BiCu2TaSe4 [C2/c]; ML-r2SCAN+rVV10; compressional wave velocity: 3.05 km/s
YMn4Mg5 [P4/mmm]; ML-r2SCAN; compressional wave velocity: 5.14 km/s